Surrogate-model predictions

Calculations on a film of bcc Ta (100) on α-CdP2 (100) with ML-predicted r2SCAN+rVV10 (remark: this method failed a lab check: work of separation) yield an interfacial work of separation of 3.1 J m-2.
With ML-predicted r2SCAN+rVV10, we obtain for P-4m2 InGaAs2(100) [zincblende (110)] on R-3m RbYS2(10-14) an interfacial work of separation of 0.5 J m-2.
Calculations on P6/mmm LaGa2(10-12) on I-42m Cu2CdSiTe4(001) with ML-predicted r2SCAN+rVV10 (remark: this method failed a lab check: work of separation) yield an interfacial work of separation of 1.6 J m-2.
With ML-predicted r2SCAN+rVV10, we obtain for a film of stannite Cu2CdSnTe4 (001) on cubic ZnFe2O4 (100) an interfacial work of separation of 1 J m-2.
Calculations on a film of tetragonal Nb3Si2 (111) on CsCl-type YbIn (100) with ML-predicted r2SCAN+rVV10 yield an interfacial work of separation of 2.7 J m-2.
Calculations on Im-3m W(111) on Fm-3m K2Se(110) with ML-predicted r2SCAN+rVV10 (remark: this method failed a lab check: work of separation) yield an interfacial work of separation of 1.1 J m-2.
With ML-predicted r2SCAN+rVV10, we obtain for Im-3m Nb(110) on P21/m TaSe3(10-1) an interfacial work of separation of 2.4 J m-2.
Calculations on a film of Co (0001) on SrMoO4 (001) with ML-predicted r2SCAN+rVV10 (remark: this method failed a lab check: a work of adhesion's change between two substrates) yield an interfacial work of separation of 1 J m-2.